crystal & functional & remark & E$_c$(β-Al$_{0.5}$Ga$_{1.5}$O$_3$) - E$_c$(β-Al$_{0.25}$In$_{0.25}$Ga$_{1.5}$O$_3$) [eV] \\
\hline
interface of β-Al$_{0.25}$In$_{0.25}$Ga$_{1.5}$O$_3$ with β-Al$_{0.5}$Ga$_{1.5}$O$_3$ (substrate: β-In$_{0.25}$Ga$_{1.75}$O$_3$(001)) & an ML model of a dielectric-dependent hybrid + SOC & this method failed a lab check & 0.3 \\